Within ML-r²SCAN, In2TiY2 (Immm) is found to have an interband ε2 (0.75 eV) of 36. Within ML-r²SCAN, Nb2Ta6Ti (P-3m1) is found to have an interband ε2 (0.75 eV) of 50. Al4AuCu5 (Immm) was studied in ML-r²SCAN, where its interband ε2 (0.75 eV) equals 38. LaPd2Si2 (I4/mmm) was studied in ML-r²SCAN, where its interband ε2 (0.75 eV) equals 33. Within ML-r²SCAN, Ag3AsBa3Sb2 (P-62m) is found to have an interband ε2 (0.75 eV) of 1.7. Al2La2SbSi (P-6m2) was studied in ML-r²SCAN, where its interband ε2 (0.75 eV) equals 27. Within ML-r²SCAN, AlB2FeRu4 (P-6m2) is found to have an interband ε2 (0.75 eV) of 51. AlCo2Fe12Zr (Pmn21) was studied in ML-r²SCAN, where its interband ε2 (0.75 eV) equals 60. Within ML-r²SCAN, CuMgS2 (I-42d) is found to have an interband ε2 (0.75 eV) of 10. Within ML-r²SCAN, Cu3Ga3Pd2Sr8 (Pmma) is found to have an interband ε2 (0.75 eV) of 39. AlNiRu2 (Fm-3m) was studied in ML-r²SCAN, where its interband ε2 (0.75 eV) equals 44. Within ML-r²SCAN, AgCa5Ga2Zn2 (P4/mbm) is found to have an interband ε2 (0.75 eV) of 55.